Output of a DFT surrogate (not simulated directly):

We ran ML-r2SCAN on LiSeOF<sub>5</sub> (P1) and found that its predicted band gap E<sub>g</sub> is 4.17 eV.
When AlZn<sub>2</sub>Ni<sub>4</sub> (P4/mmm) is calculated with ML-r2SCAN, the predicted band gap E<sub>g</sub> is 0.00 eV.
We ran ML-HSE06 + spin-orbit coupling on Al0.25Ga0.75P/In0.0625Ga0.9375As0.0625P0.9375 on AlP(001) (remark: this method failed a lab check) and found that its conduction band discontinuity ΔE<sub>c</sub> (positive if higher in the second layer) is 0.15 eV.
We ran ML-r2SCAN on a (112)-oriented Y<sub>2</sub>HfCo<sub>2</sub> surface (Immm) and found that its vacuum work function is 3.51 eV.